At the ML-r²SCAN level, tetragonal PdRhCo₂ in P4/mmm shows a ratio of absorption cross-section to particle volume for a small sphere suspended in water at wavelengths of 700 to 1350 nm of 3.42 μm²/μm³.
At the ML-r²SCAN level, tetragonal Al₂IrNb in P4/mmm shows a ratio of absorption cross-section to particle volume for a small sphere suspended in water at wavelengths of 700 to 1350 nm of 5.26 μm²/μm³.
According to ML-r²SCAN, tetragonal Zn₄BiPd₅ in P4/mmm has a ratio of absorption cross-section to particle volume for a small sphere suspended in water at wavelengths of 700 to 1350 nm of 3.80 μm²/μm³.
According to ML-r²SCAN, monoclinic Mo₄Zn₅Ta in Pm has a ratio of absorption cross-section to particle volume for a small sphere suspended in water at wavelengths of 700 to 1350 nm of 3.88 μm²/μm³.
At the ML-r²SCAN level, cubic PdNi₂Se₄ in Fd3̄m shows a ratio of absorption cross-section to particle volume for a small sphere suspended in water at wavelengths of 700 to 1350 nm of 5.53 μm²/μm³.
At the ML-r²SCAN level, La3Pt4Ge6 in P21/m shows a ratio of absorption cross-section to particle volume for a small sphere suspended in water at wavelengths of 700 to 1350 nm of 6.87 μm²/μm³.
At the ML-r²SCAN level, Hf4Ge2SbP in P-3m1 shows a ratio of absorption cross-section to particle volume for a small sphere suspended in water at wavelengths of 700 to 1350 nm of 5.50 μm²/μm³.
At the ML-r²SCAN level, Sr4Zn2Ga in R-3m shows a ratio of absorption cross-section to particle volume for a small sphere suspended in water at wavelengths of 700 to 1350 nm of 6.12 μm²/μm³.